Estimated by a model fitted to DFT

4H-silicon carbide, complex of Te incorporated on the C sublattice and Ti incorporated on the Si sublattice (TeC–TiSi) by ML-HSE06 (remark: shallow levels aren't counted) => charge-state transition level (+2/+1) referenced to the VBM 1.91 eV
alpha-quartz silica [P3$_2$21, #154], complex of Sc incorporated on the Si sublattice and C at an interstitial site (Sc$_{\mathrm{Si}}$–C$_{\mathrm{i}}$) by estimated HSE06 (remark: shallow levels aren't counted) => charge-state transition level (0/−1) referenced to the VBM 4.5 eV
monoclinic HfO2 [P21/c], Br on O's site next to Lu on Hf's site by ML-estimated HSE06 (remark: shallow levels aren't counted) => charge-state transition level (0/−1) referenced to the VBM 5.36 eV